Estimates for ideal, clean interfaces

Within estimated r2SCAN+rVV10, the TiIr3 (100)/MgGeAs2 (001) interface (remark: this method failed a lab check: work of separation) is found to have an interfacial work of separation of 3.38 J/m2.

the ScTe (10-10)/Fe3Si (111) interface was studied in estimated r2SCAN+rVV10, where its interfacial work of separation equals 1.54 J/m2.